Estimates, from a fitted model

# ML-estimated static relative permittivity; ML-estimated band gap [eV]; ML-estimated bulk modulus B [GPa]; ML-estimated point of fusion [K]
Li(NNa$_3$)Cl 9.7, 2.22, 33.4, 890
IF3 (space group P21/c) 5.1, 3.13, 13.5, 350
CdO0.75S0.25 12.8, 1.87, 98, 1600
BaCo$_3$Ge$_2$Se$_4$S$_4$ 12.4, 1.34, 41.5, 1200
KTa$_{0.12}$Nb$_{0.88}$O$_3$ (space group P4mm) 337, 3.20, 117, 1600
CaCo$_3$V$_3$O$_{13}$ 10.3, 1.39, 100, 1500
LiGaB2O5 7.2, 5.93, 85, 1200
YEuO$_3$ 18.5, 3.92, 146, 2500
V$_3$H$_{30}$N$_7$O$_{12}$ 5.6, 3.67, 24.1, 510
Bi$_3$Br$_{4.95}$N$_{0.05}$O$_{10}$Te$_4$ (space group C2/m) 25.2, 2.74, 34.6, 820
SeO 8.1, 3.07, 18.6, 500
NaHg$_2$ClO$_2$ 9.1, 2.52, 44.3, 850
FeSc$_2$O$_4$ 14.1, 2.82, 167, 2200
Sm3WBr3O6 17.5, 3.32, 92, 1700
GdFe$_2$O$_4$ 21.0, 0.58, 134, 1800
Ba3LaSb3O12 16.6, 3.81, 117, 1900
ZrTa2ZnO8 25.7, 4.42, 187, 1900
SrBrI 8.9, 5.54, 25.4, 940
Y2Cd3Ge3O12 10.8, 3.86, 126, 1700
Zr$_2$N$_2$O 24.4, 2.89, 209, 2600
Nd2MnCoO6 (space group P21/c) 17.7, 1.24, 165, 1900
Cs$_3$BaFeNi$_3$F$_{13}$ 6.8, 3.76, 43.3, 1100
Hf3SiO8 16.4, 6.11, 238, 2300
GdZrNbO$_6$ 27.4, 4.24, 155, 2200